Within ML-r2SCAN+rVV10, Lu3Ru2Cd (P4/mmm) is found to have a states at Fermi level of 0.479 per eV per atom. monoclinic Ca2InSn (P2_1/m, monoclinic) was studied in ML-r2SCAN+rVV10, where its states at Fermi level equals 0.390 per eV per atom.